Estimates for ideal, clean interfaces

compound & theory & remark & result \\
\hline
rutile-type RuO2(100) on cubic SrF2(111) & ML-r²SCAN+rVV10 & this method failed a lab check: work of separation & work of separation (WoS) 0.7 J m-2 \\
A15 Nb3Au(111) on CsCl-type VTc(111) & ML-r²SCAN+rVV10 & - & work of separation (WoS) 5.8 J m-2 \\
cubic Xe(110) on monoclinic ScTaO4(110) & ML-r²SCAN+rVV10 & - & work of separation (WoS) 0.2 J m-2 \\
cubic Cu3Au(111) on trigonal Ti3O(0001) & ML-r²SCAN+rVV10 & - & work of separation (WoS) 4.1 J m-2 \\
cubic TmMg(110) on hexagonal NbN(10-10) & ML-r²SCAN+rVV10 & - & work of separation (WoS) 3.3 J m-2 \\
CrSi2-type NbGe2(0001) on rhombohedral Ba3As2O8(0001) & ML-r²SCAN+rVV10 & this method failed a lab check: work of separation & work of separation (WoS) 0.6 J m-2 \\
Fm-3m Pt(111) on P63/mmc Tc(10-10) & ML-r²SCAN+rVV10 & - & work of separation (WoS) 5.2 J m-2 \\
Fd-3m LaPt2(110) on R-3 BiI3(01-12) & ML-r²SCAN+rVV10 & this method failed a lab check: work of separation & work of separation (WoS) 1.8 J m-2 \\
Bi(0001) on Ti-ended Ti2SC(0001) (211 MAX structure) & ML-r²SCAN+rVV10 & this method has passed no lab check, and failed one on pairs that react & interfacial cleavage energy 1.9 J m-2 \\
tetragonal CuAu(101) on P-Ti3AlC(100) & ML-r²SCAN+rVV10 & - & work of separation (WoS) 3 J m-2 \\
cubic TiC(100) on orthorhombic As2O5(100) & ML-r²SCAN+rVV10 & this method failed a lab check: work of separation & work of separation (WoS) 1.9 J m-2 \\
orthorhombic BaCu2S2(001) on tetragonal LaCuOSe(101) & ML-r²SCAN+rVV10 & - & work of separation (WoS) 1.4 J m-2 \\
hexagonal LaCu2(0001) on orthorhombic Ni3B(010) & ML-r²SCAN+rVV10 & - & work of separation (WoS) 3.9 J m-2 \\
tetragonal CuAl2(110) on orthorhombic NbB(001) & ML-r²SCAN+rVV10 & - & work of separation (WoS) 4.1 J m-2 \\
Pm-3m ScF3(100) on Cmc21 SrBi2Ta2O9(100) & ML-r²SCAN+rVV10 & - & work of separation (WoS) 1.5 J m-2 \\
cubic CuBr(111)A on trigonal AgScSe2(0001) & ML-r²SCAN+rVV10 & - & work of separation (WoS) 0.7 J m-2 \\
tetragonal Pt3Ge(101) on bct In(110) & ML-r²SCAN+rVV10 & - & work of separation (WoS) 2.3 J m-2 \\
P63/mcm Zr5Si3(0001) on Fm-3m SrF2(111) & ML-r²SCAN+rVV10 & this method failed a lab check: work of separation & work of separation (WoS) 0.9 J m-2 \\
Pm-3m PdCu3(100) on Pnma Cr3C(011) & ML-r²SCAN+rVV10 & - & work of separation (WoS) 3.9 J m-2 \\
tetragonal Cs2HgO2(001) on cubic HfPdSn(100) & ML-r²SCAN+rVV10 & - & work of separation (WoS) 0.8 J m-2 \\
tetragonal Zr5Te4(110) on hexagonal MgTe(11-20) & ML-r²SCAN+rVV10 & this method failed a lab check: work of separation & work of separation (WoS) 0.4 J m-2 \\
cubic LiCl(100) on cubic HfO2(111) & ML-r²SCAN+rVV10 & - & work of separation (WoS) 0.4 J m-2 \\
hexagonal Pt2Ge(10-10) on orthorhombic La3TaO7(100) & ML-r²SCAN+rVV10 & this method failed a lab check: work of separation & work of separation (WoS) 0.9 J m-2 \\
cubic TiN(100) on MAX-phase Zr2InN(10-10) & ML-r²SCAN+rVV10 & - & work of separation (WoS) 1.2 J m-2 \\
orthorhombic Cu3Sn(001) on orthorhombic perovskite SrNbO3(010) & ML-r²SCAN+rVV10 & - & work of separation (WoS) 1.3 J m-2 \\
cubic TaN(100) on NaCl-type LiI(100) & ML-r²SCAN+rVV10 & this method failed a lab check: work of separation & work of separation (WoS) 0.5 J m-2 \\
tetragonal MnF2(100) on trigonal ZrS2(0001) & ML-r²SCAN+rVV10 & - & work of separation (WoS) 0.3 J m-2 \\
rhombohedral SnSb2Te4(0001) on rhombohedral KPrO2(10-14) & ML-r²SCAN+rVV10 & - & work of separation (WoS) 0.4 J m-2 \\
orthorhombic TiGe2(111) on rhombohedral Pd20Te7(11-20) & ML-r²SCAN+rVV10 & - & work of separation (WoS) 2.5 J m-2 \\
R-3c GaF3(10-14) on I222 Ag2BaSnSe4(001) & ML-r²SCAN+rVV10 & - & work of separation (WoS) 1 J m-2 \\
Im-3m Nb(110) on Fd-3m Ca2Ta2O7(100) & ML-r²SCAN+rVV10 & this method failed a lab check: work of separation & work of separation (WoS) 1.4 J m-2 \\
orthorhombic Cu3Sn(001) on cubic YSb(100) & ML-r²SCAN+rVV10 & - & work of separation (WoS) 1.1 J m-2 \\